Surrogate-model predictions

Crystal; Symmetry; Case; Theory; Remark; Result
hafnium dioxide; No. 14; V_Hf-mediated Re_Hf diffusion, monoclinic, q=-1; ML-predicted r2SCAN; -; migration barrier 3.49 eV
theta-aluminium oxide; No. 12; Co_i-Sc_Al complex; ML-HSE06; shallow levels aren't counted; (−/0) charge transition level above the VBM 5.98 eV
low quartz (silicon dioxide); -; H_i-Be_i complex; ML-HSE06; -; binding energy of the complex for Be_i^0 + H_i^+ -> (Be_i-H_i)^+ (positive means attraction) 3.79 eV
hexagonal gallium(III) nitride; -; H_i-Be_i complex; estimated HSE06; -; binding energy of the complex for Fermi level in the middle of the gap (positive means attraction) -0.4 eV